Estimates, from a fitted model

ML-estimated energy gap [eV]:
NaScSe₁.₉S₀.₁O₆: 5.5
Ga1.75Sb0.25Te0.3: 0.78
Pr₂Mn₃Bi₀.₀₆Sb₃.₉₄S₁₂: 1.2
Ba₃Nb₃N₇ (No. 13): 1.7
Ba1.92Ca0.08CoWO6: 2.5
BaZrS₁.₈Se₁.₂: 1.6
LiN₃C₂: 5.3
LiCu2.85Ag0.15TiSe4: 1.8
BaLaCuS₃: 2.4
ScInAl₂O₆: 5.0
Cu₁.₈Ni₀.₂O: 2.4
Sr2V2(MoO5)3: 2.1
Rb₂Tb₀.₈Gd₀.₂O₃: 3.5
Sr3In2N4: 1.5
KCs₂BiBr₆: 2.7
Be2GeS4: 3.1
Li7Sm2Ge2Sb7: 0.33
Eu2Sc2Tl2As2S9: 1.6
Dy₂ZnIrO₆: 1.0
RbTi2BiO6: 3.3
Zn₂WO₅: 3.6
CaDy2Ti3O10: 3.4
CdSe₁₃: 1.7
Cu₆Cl₂S₅: 1.4
La₂O₃Fe₁.₉₂Bi₀.₀₈S₂: 1.6
HoAgSiSe₄: 2.1
Gd₀.₉₈Sc₀.₀₂AsO₄: 5.7
Sr2V2CuO8: 2.1
Ba₂YbBiTe₅: 0.71
Ag₃SeI: 0.74
rubidium strontium fluoride (RbSrF₃): 10.3
Fe₂Si₀.₈Ge₀.₂O₄: 3.2